# Estimates from a network trained on simulations

1. Sr4HfMg4Cu2 in P4/mmm, tetragonal: ML-DFT-r2SCAN ωp 3.11 eV
2. MgRh3Be in P63/mmc, hexagonal: ML-DFT-r2SCAN ωp 4.43 eV
3. CaCo2SiNi2Pd6 in Pnma, orthorhombic: ML-DFT-r2SCAN ωp 3.16 eV
4. La6Ge2SbS3 in C2/m, monoclinic: ML-r2SCAN+rVV10 ωp 2.62 eV